Surrogate-model predictions

At the surrogate r²SCAN level, N diffusing interstitially in hcp cobalt metal shows a migration barrier of 1.12 eV.
At the ML-estimated HSE06 level, La on Hf's site next to interstitial O in HfZrO4 [Pc] (an ordered alloy) (remark: shallow levels aren't counted) shows a trap level E<sub>t</sub> − E<sub>v</sub> (2+/+) of 0.65 eV.